Rough figures, taken from calculations and perturbed at random

baddeleyite-type HfO2, defect pair of an oxygen vacancy defect and a fluorine substitutional on oxygen / approximate HSE06 / (-1/-2) double acceptor level above the valence band 5.49 eV
c-Si, defect pair of a vanadium interstitial and a substitutional gold dopant / approximate HSE06 / complex binding energy for neutral defects (isolated defects minus complex) 2.15 eV
wurtzite GaN (space group P63mc), C on N's site next to S on N's site / approximate HSE06 / complex binding energy for (C_N–S_N)⁺¹ formed from C_N⁰ + S_N⁺¹ (isolated defects minus complex) 0.33 eV
4H-SiC, nitrogen hopping between interstitial positions, charge state 0, unpaired electrons: 1 / approximate r2SCAN / energy barrier for migration within the (0 0 1) plane 2.07 eV
ordered Hf0.5Zr0.5O2 (space group Pc), defect pair of an oxygen vacancy defect and a carbon substitutional on oxygen, chemically ordered alloy / approximate HSE06 / (-2/-4) transition level above the valence band 5.46 eV